Neural-network predictions for known or invented materials (not first-principles results)

Formula	Space group	Theory	r2SCAN+SOC band gap [eV]
triclinic Ag10 O13 Si4	P1̄	ML-r2SCAN + SOC	0.61